ML estimates for known or invented materials (not first-principles results)

compound	functional	E_c − E_F at the interface [eV]
Mg(0001) on Sc2Si2O7(111) (thortveitite structure)	ML-r2SCAN+rVV10 with HSE06 band edges	1.34
CaWO₄(112) (scheelite structure)/In(101) interface	ML-r2SCAN+rVV10 with HSE06 band edges	1.05
La-ended La₂SiO₅(010) (X1 oxyorthosilicate structure)/Zr(0001) interface	ML-r2SCAN+rVV10 with HSE06 band edges	1.55
Ni(111) on Ta2O5(110) (B-type pentoxide structure)	ML-r2SCAN+rVV10 with HSE06 band edges	1.87
SnO₂(100) (rutile structure)/Os(0001) interface	ML-r2SCAN+rVV10 with HSE06 band edges	0.17
Ga₂O₃(011̄2) (corundum structure)/Ir(001) interface	ML-r2SCAN+rVV10 with HSE06 band edges	1.60
Sc₂O₃(110) (bixbyite structure)/CuZn(110) interface	ML-r2SCAN+rVV10 with HSE06 band edges	2.29
Zr-ended CaZrO₃(010) (orthorhombic perovskite structure)/Pt(111) interface	ML-r2SCAN+rVV10 with HSE06 band edges	3.05
Ca-ended CaSnO₃(010) (orthorhombic perovskite structure)/TiAl(101) interface	ML-r2SCAN+rVV10 with HSE06 band edges	-0.05
PbWO₄(101) (scheelite structure)/Al(111) interface	ML-r2SCAN+rVV10 with HSE06 band edges	1.34
Al(001) on Sc2O3(110) (bixbyite structure)	ML-r2SCAN+rVV10 with HSE06 band edges	1.49
In(101) on NaF(001) (rock salt structure)	ML-r2SCAN+rVV10 with HSE06 band edges	3.41
LaScO₃(100) (orthorhombic perovskite structure)/Zr(0001) interface	ML-r2SCAN+rVV10 with HSE06 band edges	1.30
CaSnO₃(001) (orthorhombic perovskite structure)/Rh(111) interface	ML-r2SCAN+rVV10 with HSE06 band edges	1.06
YPO₄(100) (zircon structure)/V(110) interface	ML-r2SCAN+rVV10 with HSE06 band edges	3.11
La₂SiO₅(100) (X1 oxyorthosilicate structure)/Pt(001) interface	ML-r2SCAN+rVV10 with HSE06 band edges	3.54
NaTaO₃(120) (orthorhombic perovskite structure)/Rh(111) interface	ML-r2SCAN+rVV10 with HSE06 band edges	0.72
MgO(110) (rock salt structure)/Ca(001) interface	ML-r2SCAN+rVV10 with HSE06 band edges	2.05
Li₂SiO₃(100) (lithium metasilicate structure)/Pd(001) interface	ML-r2SCAN+rVV10 with HSE06 band edges	3.72
ZrO₂(110) (polar orthorhombic hafnia structure)/TiN(001) interface	ML-r2SCAN+rVV10 with HSE06 band edges	1.53
LiNbO₃(112̄0) (lithium niobate structure)/Sb(0001) interface	ML-r2SCAN+rVV10 with HSE06 band edges	1.10
SiO₂(100) (rutile structure)/Bi(0001) interface	ML-r2SCAN+rVV10 with HSE06 band edges	2.01
SrO(110) (rock salt structure)/Fe(110) interface	ML-r2SCAN+rVV10 with HSE06 band edges	1.22
Au(001) on CaMoO4(112) (scheelite structure)	ML-r2SCAN+rVV10 with HSE06 band edges	1.25
C(001) (diamond structure)/Ce(001) interface	ML-r2SCAN+rVV10 with HSE06 band edges	4.20
Pt3Sn(111) on BeAl2O4(101) (olivine structure)	ML-r2SCAN+rVV10 with HSE06 band edges	5.13
Ag(111) on ScN(001) (rock salt structure)	ML-r2SCAN+rVV10 with HSE06 band edges	-0.07
ZnO(101̄0) (wurtzite structure)/Fe(110) interface	ML-r2SCAN+rVV10 with HSE06 band edges	-0.05
LiCl(110) (rock salt structure)/In(101) interface	ML-r2SCAN+rVV10 with HSE06 band edges	3.70
CaZrO₃(001) (orthorhombic perovskite structure)/Fe(110) interface	ML-r2SCAN+rVV10 with HSE06 band edges	1.44
Fe(110) on MgTiO3(0001) (ilmenite structure)	ML-r2SCAN+rVV10 with HSE06 band edges	1.05
Zr-ended CaZrO₃(010) (orthorhombic perovskite structure)/Rh(001) interface	ML-r2SCAN+rVV10 with HSE06 band edges	2.73